Machine-learning estimates, not calculations

alpha-aluminum(III) oxide, (Li_Al–Cl_i) defect complex
functional: estimated DFT-HSE06
remark: shallow levels aren't counted
(−2/−3) level relative to the valence band maximum: 5.49 eV

rhombohedral yttrium oxide fluoride, diffusion of interstitial As, 3+ charge state
functional: ML-estimated DFT-r2SCAN
migration barrier: 1.83 eV

m-zirconium(IV) oxide, (Fe_Zr–Sc_Zr) defect complex
functional: ML-DFT-HSE06
remark: shallow levels aren't counted
(+2/+1) level relative to the valence band maximum: 0.22 eV

ordered zinc-blende SiGe, diffusion of interstitial Pd, 1+ charge state
functional: ML-DFT-HSE06
migration barrier: 0.34 eV